Approximate values: calculated results with some random noise added.

We report the approximate r2SCAN+rVV10 with HSE06 band edges conduction band offset (PbI2 relative to BiBrTe) for PbI2/BiBrTe bilayer as 0.06 eV.
In the case of SnS2/CdI2 bilayer, the conduction band offset (SnS2 relative to CdI2) from approximate r2SCAN+rVV10 with HSE06 band edges is about -1.82 eV.
If you need the conduction band offset (WSeTe relative to HfSe2) for WSeTe/HfSe2 bilayer (remark: unreliable, as it has next to no gap), approximate r2SCAN+rVV10 with HSE06 band edges gives about 1.30 eV.
The approximate r2SCAN+rVV10 with HSE06 band edges result for the conduction band offset (HfSeS relative to MoSSe) of HfSeS/MoSSe bilayer is -1.3 eV.
